Machine-learning estimates (not first-principles results).

Compound  Space group  Method  Remark  Result
crystalline Tc3Ta in contact with a-HfO2, interfacial oxygen 2 nm⁻²  -  ML-r2SCAN meta-GGA  a learned potential made the glass; this method failed a lab check  effective work function 4.2 eV
Ti5Ni3  P4/mmm  ML-PBEsol with spin–orbit coupling  -  electrical resistivity at 300 K 43 micro-ohm cm